Calculated results with some random noise added

According to approximate r2SCAN, Zn in interstitial configuration in the +2 charge state in SiC (3C) has an energy barrier for diffusion (excluding formation) (in all three dimensions) of 2.26 eV.